Estimates from a network trained on simulations (not simulated directly)

| formula | symmetry | system | theory | ionisation energy [eV] |
|---|---|---|---|---|
| CaGa2P2 | R-3m | (0001) surface plane | ML-r²SCAN | 4.61 |
| MnNaPaS4 | Imma | (101) surface plane | ML-r²SCAN | 4.52 |
| Tl3Fe2Cl9 | P-3m1 | (0001) surface | ML-r²SCAN+U+rVV10 | 7.22 |
| BFS | Cmce | (311) surface plane | ML-r²SCAN+rVV10 | 7.00 |
| Be2InLiTe4 | I-42m | (102) surface plane | ML-r²SCAN | 5.55 |
| CuHg2LuSe4 | I-42m | (102) surface | ML-r²SCAN | 5.32 |
| Cu4MoO5 | I-4 | (100) surface | ML-r²SCAN+U | 5.14 |
| As4In2O16Sr3 | P21/c | (010) surface plane | ML-r²SCAN | 6.86 |
| AgAlBa2Te4 | I-42m | (102) surface plane | ML-r²SCAN+rVV10 | 4.61 |
| O8Sn3Ti | P-1 | (011) surface plane | ML-r²SCAN | 7.87 |
| SnSr2Te4 | Ama2 | (100) surface plane | ML-r²SCAN+rVV10 | 4.95 |
| P4Sn3 | P-43m | (100) surface plane | ML-r²SCAN | 5.35 |
| MnO14TiV4 | P-3 | (01-12) surface plane | ML-r²SCAN+U | 8.51 |
| Ag2BiLaS4 | P2/m | (113) surface plane | ML-r²SCAN+rVV10 | 4.79 |
| lithium aluminum disulfide | I-42d | (110) surface plane | ML-r²SCAN+rVV10 | 6.65 |
| Ge3K4N4 | I-42d | (001) surface plane | ML-r²SCAN | 2.14 |